Surrogate-model predictions

| Crystal | Symmetry | System | Method | Migration barrier [eV] |
|---|---|---|---|---|
| GaSb | F-43m | Au migration by the interstitial mechanism, zinc-blende, charge +1 | surrogate HSE06 | 0.32 |
| magnesium oxide (MgO) | Fm-3m, #225 | diffusion of the B_Mg-Va_Mg complex, rock-salt, 1- charge state | ML-HSE06 | 2.01 |